Surrogate-model predictions

Task: estimate the ML-estimated r²SCAN+rVV10 result for MoSi2(101) on top of CrSi2(10-10) (remark: this method failed a lab check: work of separation).
Answer: W_sep 3.52 J/m²

Task: estimate the ML-estimated r²SCAN+rVV10 result for tugarinovite-structured WO2(100) covered by Ag(111) (remark: this method has passed no lab check, and failed one on pairs that react).
Answer: W_sep 1.12 J/m²

Q: What does ML-estimated r²SCAN+rVV10 give for FeB-structured ZrSi(210) covered by La(111) (remark: this method has passed no lab check, and failed one on pairs that react)?
A: The W_sep is 2.25 J/m².

Task: estimate the ML-estimated r²SCAN+rVV10 result for cubic La2O3(110) on top of AlInP2(112) [zincblende (110)].
Answer: W_sep 1.36 J/m²

Q: What does ML-estimated r²SCAN+rVV10 give for MgAl2O4(100) on top of AgIn5Se8(001)?
A: The W_sep is 0.61 J/m².

Q: What does ML-estimated r²SCAN+rVV10 give for Zr2Si(001) on top of TmIn3(100)?
A: The W_sep is 3.1 J/m².

Q: What does ML-estimated r²SCAN+rVV10 give for V3Si(111) on top of NbGe2(0001)?
A: The W_sep is 3.89 J/m².

Task: estimate the ML-estimated r²SCAN+rVV10 result for YZn(100) on top of W5Si3(110).
Answer: W_sep 3.49 J/m²

Q: What does ML-estimated r²SCAN+rVV10 give for WC(10-10) on top of Pd4Se(110)?
A: The W_sep is 3.52 J/m².

Q: What does ML-estimated r²SCAN+rVV10 give for Fdd2 Y3Ge5(001) on I4/mmm Pa(101)?
A: The W_sep is 2.85 J/m².

Task: estimate the ML-estimated r²SCAN+rVV10 result for Bi(0001) on top of SiGe(110) (remark: this method failed a lab check: work of separation).
Answer: W_sep 0.8 J/m²

Q: What does ML-estimated r²SCAN+rVV10 give for NbGa3(112) on top of ScNbO4(110) (remark: this method failed a lab check: work of separation)?
A: The W_sep is 0.94 J/m².

Q: What does ML-estimated r²SCAN+rVV10 give for CoPt(001) on top of monoclinic Ga2O3(100) (remark: this method failed a lab check: work of separation)?
A: The W_sep is 1.06 J/m².

Task: estimate the ML-estimated r²SCAN+rVV10 result for LiPb(11-20) on top of Pt2Si(100).
Answer: W_sep 1.9 J/m²

Task: estimate the ML-estimated r²SCAN+rVV10 result for P6/mmm AlB2(0001) on Fd-3m C(111) (remark: this method failed a lab check: work of separation).
Answer: W_sep 5.22 J/m²

Task: estimate the ML-estimated r²SCAN+rVV10 result for YP(100) on top of ZnSnAs2(110) (remark: this method failed a lab check: work of separation).
Answer: W_sep 0.89 J/m²

Q: What does ML-estimated r²SCAN+rVV10 give for HfB2(11-20) on top of Ba4As2O(001) (remark: this method failed a lab check: work of separation)?
A: The W_sep is 1.41 J/m².

Task: estimate the ML-estimated r²SCAN+rVV10 result for monoclinic BiVO4(11-1) on top of Ag2ZnSiS4(010).
Answer: W_sep 0.54 J/m²

Task: estimate the ML-estimated r²SCAN+rVV10 result for Fe3Si(110) on top of Sm2O2Te(103) (remark: this method failed a lab check: work of separation).
Answer: W_sep 1.63 J/m²

Task: estimate the ML-estimated r²SCAN+rVV10 result for Na(110) on InTaO4(010) (wolframite structure) (remark: this method failed a lab check: a work of adhesion's change between two substrates).
Answer: W_sep 1.58 J/m²

Q: What does ML-estimated r²SCAN+rVV10 give for I4/mmm In(001) on F-43m CdS(110) (remark: this method failed a lab check: work of separation)?
A: The W_sep is 0.54 J/m².

Task: estimate the ML-estimated r²SCAN+rVV10 result for Ba2HfS4(001) on top of NaHoS2(10-14).
Answer: W_sep 0.52 J/m²

Q: What does ML-estimated r²SCAN+rVV10 give for Hf3Al3C5(0001) on top of Pd3Te2(021)?
A: The W_sep is 2.82 J/m².

Task: estimate the ML-estimated r²SCAN+rVV10 result for Ni3Sn4(20-1) on top of cubic CdS(110) (remark: this method failed a lab check: work of separation).
Answer: W_sep 0.96 J/m²